Please note that all values here are machine-learned estimates of the indicated method's results, not actual calculations or measurements. Some random noise has been added.

The relaxed work of separation obtained with ML-r2SCAN for the Ni(111)/polar orthorhombic hafnia-type ZrO2(100) interface after the addition of C at an areal density of 6.5 nm^-2 (remark: not checked against measurements) is 1.18 J/m².
We report the ML-HSE06 binding energy (cost of moving the two defects far apart, all species neutral) for one Ta atom in place of a host Si atom with one Sn atom in place of a host Si atom as its nearest neighbour in Si (Fd-3m) as 0.8 eV.
Entry for an interface holding Al at an areal density of 5.2 nm^-2 between Ir(111) and Ni2B(101) (CuAl2 structure) (remark: this method has passed no lab check, and failed one on pairs that react): ML-r2SCAN+rVV10 relaxed adhesion energy (work per area to split the interface, minimized over which surface keeps the impurity) = 3.98 J/m².
What does ML-HSE06 give for the cluster binding energy (isolated neutral vacancy and dopants minus the neutral cluster) of a vacancy with one Al and one B on neighbouring lattice sites in germanium? 0.7 eV.
With ML-r2SCAN, the relaxed work of separation (impurity left on the energetically preferred surface) for Au(111) on MoN-ended δ-MoN-type MoN(11-20) with O at a dose of 9.9e14 cm^-2 trapped beneath the film (remark: not checked against measurements) is 0.1 J/m².
